ML-r2SCAN+rVV10 gives amorphous Hf$_{27.6}$Y$_{6.9}$O$_{65.5}$ (remark: a learned potential made the glass) a per-atom formation energy of -3.8 eV/atom.